Output of a DFT surrogate for possibly hypothetical materials.

[ML-r²SCAN shifted to the HSE06 gap] KCsH2Cl4 (space group I422): birefringence at 589 nm = 0.093
[ML-r²SCAN+rVV10 shifted to the HSE06 gap] S₅H₅ClLi₄ (space group Cmce, no. 64): birefringence at 589 nm = 0.059
[ML-r²SCAN shifted to the HSE06 gap] Ca₆FeO₅ (space group P6₃/mcm, no. 193): birefringence at 589 nm = 0.160
[ML-r²SCAN+U shifted to the HSE06 gap] Fr₂PuCl₆ (space group P3̄m1, no. 164): birefringence at 589 nm = 0.035
[ML-r²SCAN+U+rVV10 shifted to the HSE06 gap] Tl₂CoCl₄ (space group P2₁/m, no. 11): birefringence at 589 nm = 0.041
[ML-r²SCAN+rVV10 shifted to the HSE06 gap] Cs2CuBi (space group P63/mmc): birefringence at 589 nm = 1.33
[ML-r²SCAN+rVV10 shifted to the HSE06 gap] In₃SbS₆ (space group P2₁/m, no. 11): birefringence at 589 nm = 0.31
[ML-r²SCAN shifted to the HSE06 gap] LiBaTaO4 (space group I4mm): birefringence at 589 nm = 0.046
[ML-r²SCAN+rVV10 shifted to the HSE06 gap] Cd₂O(OH)₂ (space group P3̄m1, no. 164): birefringence at 589 nm = 0.081
[ML-r²SCAN+rVV10 shifted to the HSE06 gap] RaSc₂Se₄ (space group Cmcm, no. 63): birefringence at 589 nm = 0.151
[ML-r²SCAN shifted to the HSE06 gap] Li2Mo4O13 (space group P-1): birefringence at 589 nm = 0.137
[ML-r²SCAN+rVV10 shifted to the HSE06 gap] In₂Cl₄ (space group Pbca, no. 61): birefringence at 589 nm = 0.045
[ML-r²SCAN+rVV10 shifted to the HSE06 gap] C₄H₁₂AlLi (space group P2₁/c, no. 14): birefringence at 589 nm = 0.0134
[ML-r²SCAN shifted to the HSE06 gap] HgGa₂Si₂O₈ (space group P2₁/c, no. 14): birefringence at 589 nm = 0.041
[ML-r²SCAN+rVV10 shifted to the HSE06 gap] IrH₃CsN₂O (space group P2₁2₁2₁, no. 19): birefringence at 589 nm = 0.34
[ML-r²SCAN+U shifted to the HSE06 gap] BiCrO₄F (space group P2₁/c, no. 14): birefringence at 589 nm = 0.110
[ML-r²SCAN shifted to the HSE06 gap] NaBi6O4(MoO4)4 (space group P-1): birefringence at 589 nm = 0.26
[ML-r²SCAN shifted to the HSE06 gap] Na₂Li₂TiPtO₆ (space group P2₁/c, no. 14): birefringence at 589 nm = 0.186
[ML-r²SCAN+rVV10 shifted to the HSE06 gap] La₃YTe₄S₂ (space group P1, no. 1): birefringence at 589 nm = 0.173
[ML-r²SCAN+U shifted to the HSE06 gap] CsCuFeF₆ (space group P1, no. 1): birefringence at 589 nm = 0.047
[ML-r²SCAN+rVV10 shifted to the HSE06 gap] HBr (space group P4₂/ncm, no. 138): birefringence at 589 nm = 0.209
[ML-r²SCAN+rVV10 shifted to the HSE06 gap] HgZrCl₆ (space group P4̄n2, no. 118): birefringence at 589 nm = 0.048
[ML-r²SCAN shifted to the HSE06 gap] BiSiBO₅ (space group P3₁, no. 144): birefringence at 589 nm = 0.0215
[ML-r²SCAN+U shifted to the HSE06 gap] MoV₂O₆ (space group C2/m, no. 12): birefringence at 589 nm = 0.74
[ML-r²SCAN+rVV10 shifted to the HSE06 gap] RbMg₂InSe₄ (space group I4̄2m, no. 121): birefringence at 589 nm = 0.076
[ML-r²SCAN shifted to the HSE06 gap] Na₂HfTe₃O₁₂ (space group R3̄m, no. 166): birefringence at 589 nm = 0.051
[ML-r²SCAN shifted to the HSE06 gap + SOC] Tl₄Sc₃BiS₈ (space group R3̄m, no. 166): birefringence at 589 nm = 0.211
[ML-r²SCAN+U shifted to the HSE06 gap] Cu₃PdO₄ (space group Fmmm, no. 69): birefringence at 589 nm = 0.36
[ML-r²SCAN shifted to the HSE06 gap] SrCuMg(PO₄)₂ (space group P1̄, no. 2): birefringence at 589 nm = 0.080
[ML-r²SCAN+U shifted to the HSE06 gap] BaYPuO₆ (space group P3̄1c, no. 163): birefringence at 589 nm = 0.128
[ML-r²SCAN+U+rVV10 shifted to the HSE06 gap] CsHgFe₂Br₈ (space group P1̄, no. 2): birefringence at 589 nm = 0.186
[ML-r²SCAN+rVV10 shifted to the HSE06 gap] ordered Cs₃Li₂CeBr₄.₅Cl₄.₅ (space group P1̄, no. 2): birefringence at 589 nm = 0.064